1. chalcopyrite GaAlN2, Si substitutional on Al (Si_Al): ML-r²SCAN with HSE06 band edges (remark: further charges may be stable) ε(+1/0) − E_v 4.2 eV
2. amorphous silicon calcium aluminum oxynitride (Ca/(Si+Ca+Al) = 0.22, Al/(Si+Ca+Al) = 0.18, N/(N+O) = 0.37): ML-r²SCAN+rVV10 (remark: a learned potential made the glass) Young's modulus (Y) 121 GPa
3. Rb2Zn2ThSeS4 [C2/c, #15], Th-on-Zn antisite (Th_Zn), in the growth that favours it most: ML-r²SCAN+rVV10 with HSE06 band edges (remark: further charges may be stable) formation energy for E_F in the middle of the band gap 1.7 eV
4. a-SiO2–La2O3–P2O5 (77.3 mol% SiO2, 18.4 mol% La2O3, 4.3 mol% P2O5): ML-DFT-r2SCAN (remark: a learned potential made the glass) dielectric constant κ (static) 9
5. a-Al0.69Zr0.31O1.655: ML-r²SCAN+rVV10 (remark: a learned potential made the glass) formation energy per atom (E_form) -3.4 eV per atom
6. Cs2W3O8F4 [C2]: ML-DFT-r2SCAN ε(0) 13
7. Ni [Fm-3m], dilute Sc solute: ML-DFT-r2SCAN E_sol relative to the pure solute element -0.8 eV
8. RhAu2 [I4/mcm], (112) surface: ML-DFT-r2SCAN vacuum work function 5.1 eV
9. Be4Si4SbAs7 [P1, #1], vacant As site (Va_As), in the growth that favours it most: ML-r²SCAN with HSE06 band edges (remark: further charges may be stable) formation energy for E_F in the middle of the band gap 2.6 eV
10. Cu3Au (111) on a fluorite-type thorium dioxide (111) substrate: ML-r²SCAN+rVV10 with HSE06 band edges electron injection barrier 2.7 eV
11. interface of Sr0.5Pb0.5Zr0.75Sn0.25O3 with BaxSr1−xTiO3 (x = 0.5) on a (001) LaInO3 substrate: an ML model of a dielectric-dependent hybrid+SOC (remark: this method failed a lab check) valence band step from Ba0.5Sr0.5TiO3 to Sr0.5Pb0.5Zr0.75Sn0.25O3 0.2 eV
12. V3In [Pm-3n], In and V on each other's sites, charge: 0: ML-DFT-r2SCAN energy cost of swapping two nearby atoms 1.1 eV
13. CuGaAl4S8 [F-43m]: ML-TASK predicted band gap 1.8 eV
14. TiV2AlC2 [P63/mmc], (10-10) surface: ML-DFT-r2SCAN energy of chlorine adsorption with the regularized-restored SCAN (r²SCAN) functional -2.0 eV
15. LaGdTi2O7 [Imma, #74], Gd_La + La_Gd antisite pair, charge: 0: ML-DFT-r2SCAN energy cost of swapping two nearby atoms 0.0 eV
16. ScMgAuIn [F-43m, #216]: ML-DFT-r2SCAN predicted band gap 0.0 eV
17. scandium antimonide on a-Al2O3: ML-DFT-r2SCAN (remark: a learned potential made the glass; this method failed a lab check) effective work function 3.6 eV
18. C9H3MnCl4F2N2 [P-1, #2]: ML-r²SCAN+rVV10 hole mass 19 mₑ
19. LaMg6In2 [P4/mmm, #123], (112) facet: ML-RPBE DFT (RPBE) adsorption energy for H* -0.3 eV
20. interface of InxGa1−xAs (x = 0.5) with In0.375Al0.625As0.75P0.25 on a (001) InP substrate: ML-HSE06+SOC (remark: this method failed a lab check) conduction band step from In0.5Ga0.5As to In0.375Al0.625As0.75P0.25 0.8 eV
21. Cr [Im-3m], dilute Mn solute: ML-DFT-r2SCAN E_sol relative to the pure solute element 0.3 eV
22. LaScC [Pmmn, #59]: ML-DFT-r2SCAN unscreened plasma frequency 2.4 eV
23. Fd-3m Gd2Ti2O7(100) on R-3c InF3(10-14): ML-r²SCAN+rVV10 (remark: this method failed a lab check) work of interfacial separation 2.0 J/m2
24. Au12Se3S4N [Pmm2]: ML-r²SCAN+rVV10 formation enthalpy 0.0 eV per atom